Learned estimates of DFT results for materials that may not exist

ML-DFT-r2SCAN predicts that the (011) surface of HRbMo3O10 (P-1) (from the bulk band edges) has an ionization potential of 7.7 eV.

ML-DFT-r2SCAN gives the (10-1) surface of BaSr3In2O7 (P21/c) (from the bulk band edges) an ionization potential of 4.1 eV.

ML-DFT-HSE06 predicts that the (100) surface plane of strontium yttrium indium telluride SrYInTe₄ (P2/m) (from the bulk band edges) has an ionization potential of 5.4 eV.

ML-DFT-HSE06 gives the (100) surface of KCu7Sn3S10 (P1) (from the bulk band edges) an ionization potential of 5.3 eV.

ML-r2SCAN+U gives the (010) surface of NbCrO4 (C2/c) (from the bulk band edges) an ionization potential of 6.5 eV.

ML-DFT-HSE06 predicts that the (10-10) surface of Ti2SnO6 (P-31m) (from the bulk band edges) has an ionization potential of 8.3 eV.

ML-r2SCAN+rVV10 gives the Ag₃In₉As₄P₂Se₆ (001) surface (P4̄m2) (from the bulk band edges) an ionization potential of 5.2 eV.

ML-DFT-HSE06 gives the (21-1) surface of Cs2Ca(NO3)4 (P-1) (from the bulk band edges) an ionization potential of 7.9 eV.